Compound & Symmetry & Case & Method & Work function Φ [eV] \\
\hline
monoclinic Pd3SnSb(71-2) slab & Cm, #8 & - & ML-GGA-PBEsol & 4.7 \\
rhombohedral Cs3Zr6Si3O7(0001) slab & R-3m, #166 & - & ML-r²SCAN & 1.7 \\
tetragonal Sc2Pt2In(211) slab & P4/mbm, #127 & - & ML-r²SCAN & 3.9 \\
BaCaSi3 & P4/m & (100) surface & ML-DFT-LDA & 3.2 \\
monoclinic Y3Sc7FeRh7(31-2) slab & C2/m, #12 & - & ML-r²SCAN & 3.5 \\
NaCdAu & Imm2 & (100) surface & ML-r²SCAN & 3.2 \\
Ti4MnInGaGe & Pmmm & (101) surface & ML-r²SCAN & 4.1 \\
orthorhombic YCo2GeC(010) slab & Cmcm, #63 & - & ML-r²SCAN & 3.9 \\